Surrogate-model predictions

cubic NaCl(100) with a tetragonal PdHg(110) overlayer | surrogate r2SCAN+rVV10 (remark: this method failed a lab check: work of separation) | separation work 0.3 J m⁻²